Task: estimate the ML-DFT (r2SCAN) result for glassy silicon lanthanum zirconium oxynitride (Si0.59La0.21Zr0.2O0.851N0.696) (remark: a learned potential made the glass).
Answer: DC dielectric constant 14.8

Task: estimate the ML-DFT (r2SCAN) result for ordered Cd0.125Zn0.875O(010) surface [Cm, no. 8].
Answer: surface formation energy 1.07 J/m^2

Task: estimate the ML-DFT (r2SCAN) result for YCu2 on AlP(001).
Answer: γ_int -0.43 J/m^2

Q: What does ML-PBEsol with spin–orbit coupling give for Ba4Ca6Mg3Ir3 [Cmc2_1, no. 36]?
A: The intrinsic resistivity at 300 K is 86 μΩ·cm.

Task: estimate the ML-r2SCAN+rVV10 result for Rh(001) on a MgO(001) (rock salt type) substrate (remark: this method failed a lab check).
Answer: reversible work per unit area to separate the interface into two free surfaces 1.10 J/m^2

Q: What does ML-DFT (r2SCAN) give for the (101) surface of Mn4Ru3Sc [Pmmm]?
A: The surface formation energy is 2.16 J/m^2.

Q: What does ML-r2SCAN+rVV10 give for H11PbC19O5 [P2/c]?
A: The m_h* is 2.89 m_0.

Q: What does ML-hybrid DFT (HSE06) give for Zn3Al2N4 [P-3m1, no. 164] (remark: without LO-TO splitting)?
A: The highest Γ-point phonon frequency is 831 cm-1.